# Properties predicted by machine learning (not simulated directly)

Calculations on a film of tetragonal ZrSiSe(001) on rhombohedral MgCN2(01-12) with ML-r²SCAN+rVV10 with HSE06 band edges (remark: this method failed a lab check) yield an electron injection barrier of 3.64 eV.
Calculations on a film of hexagonal Nb2AlC(0001) on cubic Rb2Te(111) with ML-r²SCAN+rVV10 with HSE06 band edges (remark: this method failed a lab check) yield an electron injection barrier of -0.03 eV.
Calculations on P63/mmc Be(0001) on I4/mmm Bi2O2Te(101) with ML-r²SCAN+rVV10 with HSE06 band edges (remark: this method failed a lab check) yield an electron injection barrier of -0.22 eV.
Calculations on a film of 3C-Ag(100) on hexagonal perovskite Ba5Ta4O15(0001) with ML-r²SCAN+rVV10 with HSE06 band edges (remark: this method failed a lab check) yield an electron injection barrier of 0.92 eV.
Calculations on a film of rhombohedral Ti5Al2C3(0001) on tetragonal MgF2(100), fit 4 with ML-r²SCAN+rVV10 with HSE06 band edges (remark: this method failed a lab check) yield an electron injection barrier of 2.23 eV.
With ML-r²SCAN+rVV10 with HSE06 band edges, we obtain for a film of body-centered cubic W(110) on trigonal BaMg2As2(0001) (remark: this method failed a lab check) an electron injection barrier of 0.14 eV.
With ML-r²SCAN+rVV10 with HSE06 band edges, we obtain for a film of hexagonal WC(10-10) on hexagonal YSF(0001) (remark: this method failed a lab check) an electron injection barrier of 1.83 eV.
Calculations on a film of tetragonal Ti5Te4(100) on hexagonal CuScO2(11-20) with ML-r²SCAN+rVV10 with HSE06 band edges (remark: this method failed a lab check) yield an electron injection barrier of 1.56 eV.
Calculations on a film of cubic YB6(110) on cubic MgAl2O4(110) with ML-r²SCAN+rVV10 with HSE06 band edges (remark: this method failed a lab check) yield an electron injection barrier of 2.99 eV.
Calculations on P63/mmc Hf(0001) on I4mm BaSrTi2O6(110) [perovskite (100)] with ML-r²SCAN+rVV10 with HSE06 band edges (remark: this method failed a lab check) yield an electron injection barrier of 0.07 eV.
Calculations on a film of cubic ScAs(100) on orthorhombic AlGaN2(010) [wurtzite (10-10)] with ML-r²SCAN+rVV10 with HSE06 band edges (remark: this method failed a lab check) yield an electron injection barrier of 1.98 eV.
Calculations on a film of hexagonal Dy(10-10) on zinc-blende BN(110) with ML-r²SCAN+rVV10 with HSE06 band edges (remark: this method failed a lab check; 4f levels left out) yield an electron injection barrier of 2.75 eV.
Calculations on a film of tetragonal NbAs(001) on tetragonal MnF2(110) with ML-r²SCAN+rVV10 with HSE06 band edges (remark: this method failed a lab check) yield an electron injection barrier of 2.20 eV.
With ML-r²SCAN+rVV10 with HSE06 band edges, we obtain for Fm-3m Cu(111) on Fm-3m CaTe(100) (remark: this method failed a lab check) an electron injection barrier of 0.54 eV.
With ML-r²SCAN+rVV10 with HSE06 band edges, we obtain for P6422 TaSi2(0001) on P42/mnm NiF2(101) (remark: this method failed a lab check) an electron injection barrier of 2.45 eV.
With ML-r²SCAN+rVV10 with HSE06 band edges, we obtain for a film of cubic TiC(100) on cubic YNiBi(110) (remark: this method failed a lab check) an electron injection barrier of 0.13 eV.
Calculations on a film of cubic CoGa(110) on wurtzite-kesterite Ag2ZnSiS4(010) with ML-r²SCAN+rVV10 with HSE06 band edges (remark: this method failed a lab check) yield an electron injection barrier of 1.25 eV.
Calculations on a film of B2 ThTe(100) on wolframite-type InNbO4(110) with ML-r²SCAN+rVV10 with HSE06 band edges (remark: this method failed a lab check) yield an electron injection barrier of 0.41 eV.
Calculations on a film of hexagonal MoN(10-10) on cubic SrTiO3(100), fit 4 with ML-r²SCAN+rVV10 with HSE06 band edges (remark: this method failed a lab check) yield an electron injection barrier of 0.27 eV.
With ML-r²SCAN+rVV10 with HSE06 band edges, we obtain for a film of face-centered cubic Al(100) on monoclinic Bi2O3(10-1) (remark: this method failed a lab check) an electron injection barrier of 0.87 eV.
Calculations on Pm-3m AuZn(110) on C2/c Al2Ge2O7(11-1), fit 2 with ML-r²SCAN+rVV10 with HSE06 band edges (remark: this method failed a lab check) yield an electron injection barrier of 1.45 eV.
With ML-r²SCAN+rVV10 with HSE06 band edges, we obtain for a film of trigonal HfTe2(0001) on tetragonal Ga2Te5(100), fit 3 (remark: this method failed a lab check) an electron injection barrier of 0.48 eV.
Calculations on a film of face-centered cubic Au(100) on orthorhombic TlF3(101) with ML-r²SCAN+rVV10 with HSE06 band edges (remark: this method failed a lab check) yield an electron injection barrier of -0.40 eV.
With ML-r²SCAN+rVV10 with HSE06 band edges, we obtain for a film of monoclinic MoO2(10-1) on scheelite-type CaZnF4(001) (remark: this method failed a lab check) an electron injection barrier of 2.35 eV.
With ML-r²SCAN+rVV10 with HSE06 band edges, we obtain for a film of cubic MgPd(110) on α-Zn2SiO4(21-31) (remark: this method failed a lab check) an electron injection barrier of 1.09 eV.
Calculations on a film of orthorhombic PtGe2(101) on trigonal BaMg2P2(0001) with ML-r²SCAN+rVV10 with HSE06 band edges (remark: this method failed a lab check) yield an electron injection barrier of 0.57 eV.
With ML-r²SCAN+rVV10 with HSE06 band edges, we obtain for a film of tetragonal Co2B(110) on rhombohedral Bi2Te2Se(0001) (remark: this method failed a lab check) an electron injection barrier of -0.65 eV.
With ML-r²SCAN+rVV10 with HSE06 band edges, we obtain for a film of hexagonal CuS(0001) on monoclinic Cu2SiSe3(010) (remark: this method failed a lab check) an electron injection barrier of 0.66 eV.
Calculations on a film of cubic CoSi(100) on rhombohedral MgCN2(01-12) with ML-r²SCAN+rVV10 with HSE06 band edges (remark: this method failed a lab check) yield an electron injection barrier of 2.47 eV.
Calculations on a film of 3C-Ag(111) on half-Heusler NbFeSb(100) with ML-r²SCAN+rVV10 with HSE06 band edges (remark: this method failed a lab check) yield an electron injection barrier of 0.51 eV.
Calculations on a film of cubic AuZn(100) on cubic TiCoSb(100) with ML-r²SCAN+rVV10 with HSE06 band edges (remark: this method failed a lab check) yield an electron injection barrier of 0.53 eV.
Calculations on a film of face-centered cubic Pt(100) on hexagonal CaAgAs(10-10) with ML-r²SCAN+rVV10 with HSE06 band edges (remark: this method failed a lab check) yield an electron injection barrier of 0.08 eV.